# Neural-network predictions for materials that may not exist

Within ML-DFT (r2SCAN), Mo3La deposited on amorphous ZrO2, with 4.5 O/nm² at the interface (remark: a learned potential made the glass) is found to have a W_sep (unrelaxed) of 3.38 J/m².
Ba3Cr deposited on amorphous ZrO2 was studied in ML-DFT (r2SCAN) (remark: a learned potential made the glass), where its W_sep (unrelaxed) equals 3.03 J/m².
Within ML-DFT (r2SCAN), crystalline HfIn on amorphous HfO2 with 2 O/nm² between them (remark: a learned potential made the glass) is found to have a W_sep (unrelaxed) of 3.22 J/m².
Within ML-DFT (r2SCAN), Ir3Ag deposited on amorphous ZrO2, with 2 O/nm² at the interface (remark: a learned potential made the glass) is found to have a W_sep (unrelaxed) of 2.04 J/m².
ScPd deposited on amorphous Al2O3 was studied in ML-DFT (r2SCAN) (remark: a learned potential made the glass), where its W_sep (unrelaxed) equals 2.90 J/m².
Within ML-DFT (r2SCAN), OsPt on amorphous Al2O3 (remark: a learned potential made the glass) is found to have a W_sep (unrelaxed) of 1.35 J/m².
IrMo3 on amorphous ZrO2 was studied in ML-DFT (r2SCAN) (remark: a learned potential made the glass), where its W_sep (unrelaxed) equals 3.02 J/m².
PbTi on amorphous SiO2 was studied in ML-DFT (r2SCAN) (remark: a learned potential made the glass), where its W_sep (unrelaxed) equals 0.14 J/m².
Within ML-DFT (r2SCAN), MoFe deposited on amorphous Al2O3 (remark: a learned potential made the glass) is found to have a W_sep (unrelaxed) of 2.34 J/m².
crystalline Ti3CrC4 deposited on amorphous Al2O3, with 7 O/nm² at the interface was studied in ML-DFT (r2SCAN) (remark: a learned potential made the glass), where its W_sep (unrelaxed) equals 1.96 J/m².
Within ML-DFT (r2SCAN), largely disordered HfPb deposited on amorphous HfO2, with 4.5 O/nm² at the interface (remark: a learned potential made the glass) is found to have a W_sep (unrelaxed) of 3.59 J/m².
Zn3Al deposited on amorphous ZrO2, with 7 O/nm² at the interface was studied in ML-DFT (r2SCAN) (remark: a learned potential made the glass), where its W_sep (unrelaxed) equals 3.92 J/m².
Within ML-DFT (r2SCAN), largely disordered LaNb on amorphous ZrO2 with 2 O/nm² between them (remark: a learned potential made the glass) is found to have a W_sep (unrelaxed) of 4.24 J/m².
Fe3Sn deposited on amorphous Al2O3 was studied in ML-DFT (r2SCAN) (remark: a learned potential made the glass), where its W_sep (unrelaxed) equals 0.39 J/m².
Within ML-DFT (r2SCAN), AlLu deposited on amorphous ZrO2, with 7 O/nm² at the interface (remark: a learned potential made the glass) is found to have a W_sep (unrelaxed) of 3.89 J/m².
crystalline HfZrN2 deposited on amorphous ZrO2 was studied in ML-DFT (r2SCAN) (remark: a learned potential made the glass), where its W_sep (unrelaxed) equals 2.41 J/m².
Within ML-DFT (r2SCAN), HfMn deposited on amorphous ZrO2, with 2 O/nm² at the interface (remark: a learned potential made the glass) is found to have a W_sep (unrelaxed) of 4.13 J/m².
Within ML-DFT (r2SCAN), Pb3Ba deposited on amorphous Al2O3, with 2 O/nm² at the interface (remark: a learned potential made the glass) is found to have a W_sep (unrelaxed) of 1.77 J/m².
Mo3Ti deposited on amorphous HfSiO4, with 2 O/nm² at the interface was studied in ML-DFT (r2SCAN) (remark: a learned potential made the glass), where its W_sep (unrelaxed) equals 1.96 J/m².
Within ML-DFT (r2SCAN), Ir3Sn deposited on amorphous ZrO2 (remark: a learned potential made the glass) is found to have a W_sep (unrelaxed) of 0.94 J/m².
Zn3Al on amorphous Al2O3 was studied in ML-DFT (r2SCAN) (remark: a learned potential made the glass), where its W_sep (unrelaxed) equals 1.06 J/m².
Ni3Sc deposited on amorphous SiO2 was studied in ML-DFT (r2SCAN) (remark: a learned potential made the glass), where its W_sep (unrelaxed) equals 1.81 J/m².
Within ML-DFT (r2SCAN), crystalline Os3Tc deposited on amorphous Al2O3 (remark: a learned potential made the glass) is found to have a W_sep (unrelaxed) of 1.53 J/m².
AlBe deposited on amorphous Al2O3 was studied in ML-DFT (r2SCAN) (remark: a learned potential made the glass), where its W_sep (unrelaxed) equals 1.98 J/m².
Within ML-DFT (r2SCAN), Fe3Ni on amorphous ZrO2 (remark: a learned potential made the glass) is found to have a W_sep (unrelaxed) of 2.13 J/m².
Within ML-DFT (r2SCAN), crystalline IrZrCd2 on amorphous Al2O3 (remark: a learned potential made the glass) is found to have a W_sep (unrelaxed) of 1.83 J/m².
Within ML-DFT (r2SCAN), Si3Cr deposited on amorphous Al2O3 (remark: a learned potential made the glass) is found to have a W_sep (unrelaxed) of 1.34 J/m².
Within ML-DFT (r2SCAN), crystalline Ta3Zr deposited on amorphous HfO2, with 7 O/nm² at the interface (remark: a learned potential made the glass) is found to have a W_sep (unrelaxed) of 2.65 J/m².
Within ML-DFT (r2SCAN), AuY deposited on amorphous HfO2 (remark: a learned potential made the glass) is found to have a W_sep (unrelaxed) of 2.95 J/m².
Within ML-DFT (r2SCAN), Mo3W deposited on amorphous Al2O3 (remark: a learned potential made the glass) is found to have a W_sep (unrelaxed) of 2.32 J/m².
Re3Os deposited on amorphous ZrO2, with 2 O/nm² at the interface was studied in ML-DFT (r2SCAN) (remark: a learned potential made the glass), where its W_sep (unrelaxed) equals 2.67 J/m².
Pd deposited on amorphous HfSiO4 was studied in ML-DFT (r2SCAN) (remark: a learned potential made the glass), where its W_sep (unrelaxed) equals 0.70 J/m².